Surrogate-model predictions

| formula | method | remark | work of separation [J/m²] |
|---|---|---|---|
| tetragonal WSi2(110) deposited on tetragonal Gd2BiO2(103) | ML-estimated r²SCAN+rVV10 | - | 1.84 |
| In(101) on GaN(11−20) (wurtzite structure) | ML-estimated r²SCAN+rVV10 | this method failed its lab check | 1.18 |
| orthorhombic AgCuS(010) deposited on cubic GaAs(100) | ML-estimated r²SCAN+rVV10 | - | 1.29 |
| orthorhombic Hf3AlN(001) deposited on cubic SrPd2(100) | ML-estimated r²SCAN+rVV10 | - | 3.03 |
| Pt(111)/B-terminated MgB2(10−14) (aluminium diboride type) stack | ML-estimated r²SCAN+rVV10 | this method has passed no lab check, and failed one on pairs that react | 3.88 |
| I4/mcm Mo2B(001) on Fm-3m CoSi2(110) | ML-estimated r²SCAN+rVV10 | - | 4.74 |
| monoclinic Nb2Se3(10-1) deposited on cubic Co(110) | ML-estimated r²SCAN+rVV10 | - | 1.75 |
| P42/mnm IrO2(101) on I-42d AgInSe2(101) | ML-estimated r²SCAN+rVV10 | this method failed a lab check: work of separation | 1.11 |
| cubic RbF(100) deposited on cubic Rb3AuO(110) | ML-estimated r²SCAN+rVV10 | - | 0.19 |
| P21/m Ta2Se3(10-1) on Fd-3m ZnAl2S4(110) | ML-estimated r²SCAN+rVV10 | this method failed a lab check: work of separation | 0.46 |
| Pnma Ni2Si(100) on Pnma PtSi(011) | ML-estimated r²SCAN+rVV10 | - | 3.13 |
| P6/mmm FeSn(10-10) on P63/mmc Ti(0001) | ML-estimated r²SCAN+rVV10 | - | 3.61 |